Estimated by a model fitted to DFT

Q: What does surrogate r2SCAN+rVV10 give for cubic PbTe(100) with a L10 MnPt(101) overlayer (remark: this method failed a lab check: work of separation)?
A: The work of separation (WoS) is 1.41 J m⁻².

Task: estimate the surrogate r2SCAN+rVV10 result for chalcopyrite-type CuPN2(100) with a rhombohedral RbNdSe2(0001) overlayer.
Answer: work of separation (WoS) 0.83 J m⁻²

Task: estimate the surrogate r2SCAN+rVV10 result for tetragonal Mo5Ge3(100) with a tetragonal WB(001) overlayer.
Answer: work of separation (WoS) 2.7 J m⁻²

Task: estimate the surrogate r2SCAN+rVV10 result for cubic ZrB12(111) with a D0a TaNi3(010) overlayer.
Answer: work of separation (WoS) 5.49 J m⁻²